Machine-learning estimates, not calculations

Diffusion of interstitial Si in monoclinic HfO₂ (P2₁/c) (q=0) was studied in ML-predicted HSE06, where its migration barrier equals 2.26 eV.
Within ML-r²SCAN, diffusion of interstitial Co in 3C-SiC (F-43m) (q=+1) is found to have a migration barrier of 2.76 eV.